Machine-learning estimates for known or invented materials (not calculations):

When a film of Fm-3m Pt (100) on Pcca BiGaO3 (100) is calculated with ML-r2SCAN+rVV10 (remark: this method failed a lab check), the work of separation is 1.53 J m-2. We ran ML-r2SCAN+rVV10 on a film of Pm-3m TiRe (110) on Pm-3m ScRh3 (110) (remark: this method failed a lab check) and found that its work of separation is 5.22 J m-2. We ran ML-r2SCAN+rVV10 on a film of P-62m Yb3Si5 (10-10) on C2/m SrBi2O4 (100) (remark: this method failed a lab check) and found that its work of separation is 0.90 J m-2. We ran ML-r2SCAN+rVV10 on a film of Fm-3m MgSe (100) on R-3m Bi2Se3 (0001) (remark: this method failed a lab check) and found that its work of separation is 0.31 J m-2. When a film of C2/c LuNbO4 (010) on I-42d CuAlS2 (110) is calculated with ML-r2SCAN+rVV10 (remark: this method failed a lab check), the work of separation is 0.89 J m-2. We ran ML-r2SCAN+rVV10 on a film of P4/mmm NbIr (101) on Fd-3m YNi2 (111) (remark: this method failed a lab check) and found that its work of separation is 3.77 J m-2. When a film of Cmcm CrB (010) on Fm-3m ZrN (100) is calculated with ML-r2SCAN+rVV10 (remark: this method failed a lab check), the work of separation is 3.56 J m-2. We ran ML-r2SCAN+rVV10 on a film of Pm-3m HfIr3 (100) on F-43m TaRuSb (110) (remark: this method failed a lab check) and found that its work of separation is 4.72 J m-2. We ran ML-r2SCAN+rVV10 on a film of Fm-3m Ca (111) on P63/mmc Cd (10-10), lattice match 2 (remark: this method failed a lab check) and found that its work of separation is 1.57 J m-2. We ran ML-r2SCAN+rVV10 on a film of Ia-3 La2O3 (110) on P4/nmm BiOF (001) (remark: this method failed a lab check) and found that its work of separation is 0.79 J m-2. When a film of I41/amd TiO2 (101) on Fm-3m VN (100) is calculated with ML-r2SCAN+rVV10 (remark: this method failed a lab check), the work of separation is 1.18 J m-2. We ran ML-r2SCAN+rVV10 on a film of F-43m ZnS (110) on F-43m TmNiSb (110), lattice match 2 (remark: this method failed a lab check) and found that its work of separation is 1.06 J m-2.